a-Zr0.55Sr0.22Nb0.13Ti0.1O1.845 | ML-r²SCAN+rVV10 (remark: a learned potential made the glass) | mass density (ρ) 4.96 g/cm³
amorphous Si71Mg29 oxynitride with 73% N | ML-r²SCAN+rVV10 (remark: a learned potential made the glass) | mass density (ρ) 2.93 g/cm³
amorphous Mg65Pb35 oxide | ML-r²SCAN+rVV10 (remark: a learned potential made the glass) | mass density (ρ) 5.72 g/cm³
amorphous In56Zn30Ga14 oxide | ML-r²SCAN+rVV10 (remark: a learned potential made the glass) | mass density (ρ) 6.36 g/cm³
a-Ge0.49Te0.34Se0.17 | ML-r²SCAN+rVV10 (remark: a learned potential made the glass) | mass density (ρ) 5.29 g/cm³
a-Al0.66Zr0.26Ge0.08O1.67 | ML-r²SCAN+rVV10 (remark: a learned potential made the glass) | mass density (ρ) 4.02 g/cm³
amorphous CoFeB (atomic ratio Co:Fe:B = 65:13:22) | ML-DFT (r2SCAN) (remark: a learned potential made the glass) | mass density (ρ) 8.15 g/cm³
a-Zn0.52In0.31Ca0.17O1.155 | ML-r²SCAN+rVV10 (remark: a learned potential made the glass) | mass density (ρ) 5.59 g/cm³